Crystal; Symmetry; Functional; Elastic constant (C12) [GPa]
Hf4PdMg3; P4/mmm; ML-r2SCAN; 54
HfCoZrGe2; I-4m2; ML-r2SCAN; 120
Sr2CrCO6; P2_1/c; ML-r2SCAN; 68
Mg5InAl2; Imm2; ML-r2SCAN; 33
Y3MgRh4; R-3m; ML-r2SCAN; 88
C5H7N3OTe2; P-1; ML-r²SCAN+rVV10; 8
Pd3TeAu8; P2; ML-r²SCAN+U; 123
CaAg2SiSe4; I222; ML-r²SCAN+rVV10; 41
KNaZn4O4; Cmmm; ML-r2SCAN; 56
MgVPt6; P4/mmm; ML-r2SCAN; 180
Sc5Ag2; I4/mmm; ML-r2SCAN; 36
SrY2Zn9; R-3m; ML-r2SCAN; 48
Ni2GaS3; Cc; ML-r2SCAN; 60
Y2In3Ga3Sb8; P63mc; ML-r²SCAN+rVV10; 35
SrCoGe; P4/nmm; ML-r²SCAN+rVV10; 16
Rb3TlSi4I4O24; Cm; ML-r2SCAN; 27